Estimated by a model fitted to DFT

At the ML-HSE06 level, an interstitial Cr atom next to an extra K atom between lattice sites in c-Si (remark: shallow levels aren't counted) shows a E(+2/+1) − E_VBM of 0.69 eV.
At the surrogate HSE06 level, the +3 state of interstitial P atoms in bixbyite Y2O3 shows a rate-limiting migration barrier of 2.01 eV.
At the ML-r2SCAN level, Mo migration by the interstitial mechanism in TiO2 (space group I41/amd) (anatase, charge +6) shows an energy barrier for diffusion (excluding formation) of 2.31 eV.
At the surrogate HSE06 level, Si occupying one Ge site paired with the Te-on-Ge substitution at nearest-neighbour distance in germanium shows a complex binding energy for total charge +2 of -0.08 eV.
At the ML-HSE06 level, a Ni_i interstitial beside a beryllium atom occupying an aluminum site in α-Al2O3 shows a binding energy for Be_Al(-1) + Ni_i(+2) → Be_Al–Ni_i(+1) of 1.85 eV.
According to ML-r2SCAN, Ta on interstitial sites carrying total charge 0 in WS2 (bulk 2H) has an activation energy for migration of 1.6 eV.
At the ML-estimated HSE06 level, Ca at a site normally held by Sn adjacent to substitutional B on the Sn site in rutile SnO2 (space group P42/mnm) (remark: shallow levels aren't counted) shows a thermodynamic -2/-3 level above the valence band of 2.17 eV.
At the ML-HSE06 level, La on the Ga sublattice adjacent to one As atom in place of a host Ga atom in zinc-blende GaAs (space group F-43m) shows an association energy for As_Ga(+2) + La_Ga(0) → As_Ga–La_Ga(+2) of 0.2 eV.
According to estimated HSE06, As on O's site next to Sr on Si's site in alpha-quartz SiO2 (remark: shallow levels aren't counted) has a -2/-3 level relative to the VBM of 6.11 eV.
According to surrogate HSE06, a single Ag atom replacing Mg with one Li atom in place of a host Mg atom as its nearest neighbour in B1 MgO has a binding energy (positive if they attract) (Ag_Mg(0) + Li_Mg(-1) → Ag_Mg–Li_Mg(-1)) of 0.18 eV.
At the ML-HSE06 level, a complex of a Sc_Hf substitution and a Zn atom occupying a Hf site in hafnon (HfSiO4) shows an association energy for Sc_Hf(0) + Zn_Hf(+1) → Sc_Hf–Zn_Hf(+1) of 0.46 eV.
According to surrogate HSE06, C on Ga's site next to N on Ga's site in α-GaN has a E_B (neutral) of 2.46 eV.
At the estimated HSE06 level, the nearest-neighbour pair of B at a site normally held by Hf and the V_Hf defect in polar orthorhombic HfO2 shows a binding energy of the 0 complex of 1.37 eV.
At the ML-predicted HSE06 level, Sn substituting for B paired with the O-on-N substitution at nearest-neighbour distance in BN (space group F-43m) shows a stabilization energy of the pair in O_N(-1) + Sn_B(-1) → O_N–Sn_B(-2) of 3.39 eV.
According to ML-estimated HSE06, F on Si's site next to S on C's site in 3C-SiC (space group F-43m) (remark: shallow levels aren't counted) has an energy of the +1/0 transition below the conduction band bottom of 0.18 eV.
According to estimated r2SCAN, Ti atom at an interstitial site, q = +1 in WSe2 (bulk 2H) has an activation energy for migration of 1.56 eV.
At the ML-HSE06 level, Be substituting for In paired with an O interstitial in bixbyite In2O3 shows a binding energy (positive if they attract) (between neutral defects) of 1.43 eV.
At the ML-predicted HSE06 level, an interstitial Al atom directly beside K at an interstitial site in wurtzite AlN (remark: shallow levels aren't counted) shows a transition level for +2/0 relative to the VBM of 4.47 eV.
At the estimated HSE06 level, W on the Zr sublattice with In at a site normally held by Zr as its nearest neighbour in monoclinic ZrO2 shows a pair binding energy at total charge +2 of 0.25 eV.
At the ML-HSE06 level, a nearest-neighbor pair of a Cu interstitial and an Ag_Zn substitution in zincite (ZnO) shows a binding energy (positive if they attract) (Ag_Zn(0) + Cu_i(+2) → Ag_Zn–Cu_i(+2)) of 0.52 eV.
At the ML-estimated HSE06 level, a nearest-neighbor pair of a Zr atom occupying a Si site and B on the Si site in β-Si3N4 (remark: shallow levels aren't counted) shows a -2/-3 level, VBM-referenced of 5.59 eV.
According to surrogate HSE06, the -1 state of I_O + V_O complex in Sc2O3 (space group Ia-3) (bixbyite) has a migration barrier of 4.06 eV.
At the estimated HSE06 level, Mg occupying one Al site in the first coordination shell of a single P atom replacing La in rhombohedral LaAlO3 shows a neutral complex dissociation energy of 3.07 eV.
According to surrogate HSE06, a single Be interstitial in the first coordination shell of P occupying one Te site in zinc-blende ZnTe has a binding energy of the complex formed via P_Te(-1) + Be_i(+2) → P_Te–Be_i(+1) of 1.24 eV.